La3Sb5O12 (space group I-43m) was studied in ML-r2SCAN meta-GGA, where its hole mass equals 7.3 m0. BaSrCaCdTe2O2 (space group P4/nmm) was studied in ML-r2SCAN+rVV10, where its hole mass equals 0.72 m0. Within ML-r2SCAN+rVV10, K4TlCuBiTe2Cl18 (space group C2) is found to have a hole mass of 9.3 m0. Within ML-r2SCAN meta-GGA, Zn4Ta2O9 (space group P-1) is found to have a hole mass of 3.05 m0. Within ML-r2SCAN meta-GGA, Ca4Sb2O9 (space group P21/c) is found to have a hole mass of 10.3 m0. Within ML-r2SCAN+rVV10, RbLi2Br3 (space group Immm) is found to have a hole mass of 1.53 m0. Within ML-r2SCAN+U, Ca2CrTaO6 (space group P41) is found to have a hole mass of 7.3 m0. C16H15TlN4O3S (space group C2/c) was studied in ML-r2SCAN+rVV10, where its hole mass equals 8.2 m0.